rhombohedral NaLi₇O₄ (sodium lithium oxide) [R3̄m, no. 166] was studied in ML-r2SCAN+D4, where its estimated electronic band gap equals 5.2 eV. A (111)-oriented surface of tetragonal Mg₂TiSe₄ (magnesium titanium selenide) [I4̄2m, no. 121] (from the bulk band edges) was studied in ML-HSE06, where its E_vac − E_VBM equals 6.8 eV. Within ML-HSE06, rhombohedral Ca₂TeSe [R3̄m, no. 166] is found to have an estimated electronic band gap of 2.3 eV. Within ML-r2SCAN+rVV10 with HSE06 band edges, the LiC(101) (Immm)/ZnSe(111)B (F4̄3m) heterojunction, fit 2 is found to have a VBO (LiC − ZnSe) of -2.0 eV. Within ML-r2SCAN with hybrid band edges, the Hf₀.₈Ba₀.₂O₁.₈–WSe₂ monolayer interface (remark: a learned potential made the glass; this method failed a lab check) is found to have a conduction-edge offset (Hf₀.₈Ba₀.₂O₁.₈ minus WSe₂) of 2.3 eV. Within ML-r2SCAN+rVV10 with HSE06 band edges, Ir(001) on KCl(001) (rock salt structure) is found to have a Schottky barrier to the conduction band of 3.2 eV. Within ML-r2SCAN+rVV10, Cs8KRb7S8 [P4/nmm] is found to have an electron effective mass of 0.4 mₑ. tetragonal Ba₆SiAg₉Ge₂ [P4/nmm, no. 129] was studied in ML-r2SCAN, where its formation energy equals -0.3 eV atom⁻¹. Within ML-HSE06, hexagonal AgGaO₃ (silver gallium oxide) [P6₃22, no. 182] is found to have an estimated electronic band gap of 1.6 eV. As₄₅Sb₁₆Se₃₉ glass was studied in ML-r2SCAN+D3 (remark: a learned potential made the glass), where its formation energy equals 0.0 eV atom⁻¹. Within ML-r2SCAN, a (112̄0)-oriented surface of hexagonal NaPt₂Se₃ (sodium platinum selenide) [P6₃mc, no. 186] is found to have a surface energy of 0.6 J/m². The point defect K_Ba in orthorhombic intermetallic Ba₂Sn [Pnma, no. 62] was studied in ML-DD-RSH-CAM (remark: further charges may be stable), where its (0/−) level relative to the valence band maximum equals 0.0 eV.